Machine-learning estimates, not calculations

## P63/mmc Zr(10-10) on P3221 SiO2(10-10)
ML-estimated r2SCAN+rVV10 results
remark: this method failed a lab check: work of separation
interface separation energy: 3.5 J/m²

## R-3m La₂GeI₂(0001)/Fd-3m Si(111) interface
ML-estimated r2SCAN+rVV10 results
interface separation energy: 0.4 J/m²

## Cmcm BaPd(111)/R-3m RbHoO₂(10-14) interface
ML-estimated r2SCAN+rVV10 results
remark: this method failed a lab check: work of separation
interface separation energy: 0.7 J/m²

## P4/mmm TaRu(101)/Pm-3m TiIr₃(110) interface
ML-estimated r2SCAN+rVV10 results
interface separation energy: 5.6 J/m²

## Fe(110)/BaWO₄(101) stack
ML-estimated r2SCAN+rVV10 results
remark: this method failed a lab check: a work of adhesion's change between two substrates
work of interfacial separation per unit area: 0.6 J/m²

## Pm-3n Nb₃Pt(110)/Pna2₁ CdP₂(100) interface
ML-estimated r2SCAN+rVV10 results
remark: this method failed a lab check: work of separation
interface separation energy: 2.4 J/m²

## Pm-3m YbIn(110)/Imm2 SrSi₆N₈(010) interface
ML-estimated r2SCAN+rVV10 results
remark: this method failed a lab check: work of separation
interface separation energy: 1.7 J/m²

## P6₃/mcm Ta₅N₆(0001)/R-3m NaRhO₂(0001) interface
ML-estimated r2SCAN+rVV10 results
remark: this method failed a lab check: work of separation
interface separation energy: 0.7 J/m²

## F-43m BeS(110) on P-4m2 Ga2AsP(100) [zincblende (110)]
ML-estimated r2SCAN+rVV10 results
interface separation energy: 0.2 J/m²

## C2/c Pd₅B₂(100)/Fd-3m YIr₂(110) interface
ML-estimated r2SCAN+rVV10 results
interface separation energy: 3.8 J/m²

## I4/mcm CoSn₂(101)/Im-3m Ir₃Ge₇(110) interface
ML-estimated r2SCAN+rVV10 results
interface separation energy: 1.9 J/m²

## P4/nmm TmOI(001) on R-3m CuGaO2(01-12)
ML-estimated r2SCAN+rVV10 results
interface separation energy: 0.3 J/m²

## Imm2 Cu₂GeTe₃(121)/P4/mmm BaNb₇O₉(001) interface
ML-estimated r2SCAN+rVV10 results
interface separation energy: 0.9 J/m²

## R-3m RbHoS2(10-11) on Fm-3m Mg2Si(111)
ML-estimated r2SCAN+rVV10 results
interface separation energy: 0.5 J/m²

## P4₂/mnm ZnSb₂O₆(100)/I4₁/amd Mg₂NF(001) interface
ML-estimated r2SCAN+rVV10 results
interface separation energy: 1.2 J/m²

## Fm-3m InTe(110)/F-43m ScAuSn(110) interface
ML-estimated r2SCAN+rVV10 results
remark: this method failed a lab check: work of separation
interface separation energy: 1.8 J/m²

## P6₃/mmc Ti₃SiC₂(0001)/P2₁/c Sr₂B₂O₅(100) interface
ML-estimated r2SCAN+rVV10 results
remark: this method failed a lab check: work of separation
interface separation energy: 1.2 J/m²

## Fm-3m TbAs(100)/Cmcm CrB(010) interface
ML-estimated r2SCAN+rVV10 results
interface separation energy: 3.1 J/m²

## Pnma TiB(210) on Pnma PdGe(101)
ML-estimated r2SCAN+rVV10 results
interface separation energy: 3 J/m²

## Pa-3 RuS2(100) on Pm-3m SrTiO3(110)
ML-estimated r2SCAN+rVV10 results
interface separation energy: 1.1 J/m²

## Pm-3m Ti3InN(110) on Fm-3m YSe(100)
ML-estimated r2SCAN+rVV10 results
interface separation energy: 2.3 J/m²

## P-3m1 TiSe₂(0001)/Cmcm SnSe(111) interface
ML-estimated r2SCAN+rVV10 results
remark: this method failed a lab check: work of separation
interface separation energy: 0.3 J/m²

## Imm2 Cu₂SnTe₃(010)/Fm-3m NaI(100) interface
ML-estimated r2SCAN+rVV10 results
remark: this method failed a lab check: work of separation
interface separation energy: 0.2 J/m²

## Pm-3n Nb₃Au(100)/Pm-3m TmMg(110) interface
ML-estimated r2SCAN+rVV10 results
interface separation energy: 3.1 J/m²